Estimated by a model fitted to DFT

At the estimated HSE06 level, Cl on As's site next to Zr on Ga's site in zinc-blende GaAs (F-43m) shows a binding energy (positive if they attract) (Cl_As(+2) + Zr_Ga(+1) → Cl_As–Zr_Ga(+3)) of -0.47 eV.

At the ML-HSE06 level, interstitial Cl immediately neighbouring the Na_i defect in diamond cubic Si (Fd-3m) shows a binding energy (attraction positive) for Cl_i(0) + Na_i(+1) → Cl_i–Na_i(+1) of 0.31 eV.

According to surrogate HSE06, a single B atom replacing Cu and Ca on the Cu sublattice on neighbouring sites in cuprite Cu2O has a Fermi-level-dependent binding energy at mid-gap of 0.33 eV.

According to ML-estimated HSE06, N substituting for Si and an empty Si lattice site side by side in SiGe, ordered as zinc blende (the real alloy is random) has a E_B (neutral) of 0.81 eV.